# Neural-network predictions (not first-principles results)

Calculations on rhombohedral Y2RuZn3 in R-3m, no. 166 with ML-r2SCAN yield an estimated energy gap of 0.00 eV.